Approximate values: calculated results with some random noise added.

Note on Mo migration by the interstitial mechanism in Al2O3 (C2/m, θ-phase, charge +2, unpaired electrons: 2): E$_m$ in the (1 0 0) plane (upper bound) with approximate r2SCAN is about 1.9 eV.
The migration energy barrier along the [0 0 1] direction for C$_{\mathrm{i}}$ migration in polar orthorhombic HfO$_2$ (#29, net charge +4), according to approximate r2SCAN, is 0.98 eV.
When a Si$_{0.0625}$Ge$_{0.9375}$/Si$_{0.5}$Ge$_{0.5}$ heterostructure, strained to Si$_{0.5}$Ge$_{0.5}$ (001) is treated with approximate HSE06 + SOC, the VBM of the first layer relative to the second layer is 0.46 eV.
Note on a P-for-Si substitution neighboring a F-for-O substitution (PSi–FO) in sinoite (Si$_2$N$_2$O) (remark: some electrons of F_O–P_Si(-4) may be the host's own; F_O–P_Si(-4) may not be converged; some electrons of P_Si(-3) may be the host's own): binding energy of the complex (E$_F$ at the CBM, positive if bound) with approximate HSE06 is 1.0 eV.
The approximate HSE06 binding energy of the complex (Al$_{\mathrm{Ga}}$ (q = 0) + V$_{\mathrm{Ga}}$ (q = -1) → (Al$_{\mathrm{Ga}}$-V$_{\mathrm{Ga}}$) (q = -1), positive if bound) for the Ga vacancy neighboring an Al-for-Ga substitution (VGa–AlGa) in wurtzite GaN (#186) is 0.3 eV.
Result for scandium sitting on gallium or indium sites where the In$_{0.5}$Ga$_{0.5}$P layer meets the underlying GaAs(001) (sheet concentration of 1.56×10¹⁴ atoms/cm²), approximate HSE06 level, interfacial segregation energy relative to bulk GaAs: -0.34 eV.
Next is Si$_{\mathrm{i}}$ migration in θ-Al$_2$O$_3$ (#12, net charge +4) (remark: In r2SCAN a form with the displaced host atom further from the guest, or the host further rearranged, lies up to 0.2 eV below the lowest compact form), where approximate HSE06 puts the migration energy barrier along the [0 1 0] direction at about 1.29 eV.
For reference, the approximate r2SCAN segregation energy relative to bulk silicon for the Ge/Si(110) heterojunction with S on an interfacial Ge or Si site (sheet concentration of 0.8×10¹⁴ atoms/cm²) is about -0.19 eV.
For the segregation energy at the most favorable site of Au with As in solid solution (500 K), approximate r2SCAN yields -0.42 eV.
Estimated binding energy of the complex (neutral pair from neutral constituents, positive if bound) for an O self-interstitial neighboring a Si-for-Hf substitution (O$_{\mathrm{i}}$–Si$_{\mathrm{Hf}}$) in HfZrO$_4$ (#7, chemically ordered alloy) (approximate HSE06): 0.47 eV.
Based on approximate r2SCAN, the E$_{mig}$ for 3D diffusion for diffusion of Zn-site Ti via Zn vacancies in zinc blende ZnTe (#216, net charge 0) is estimated at 1.47 eV.
For reference, the approximate r2SCAN shift in the band lineup of Ge with respect to Si for interstitial O at the Ge/Si(001) interface (sheet concentration of 1.69×10¹⁴ atoms/cm²) (remark: a nearly equal site gives another shift) is 0.05 eV.
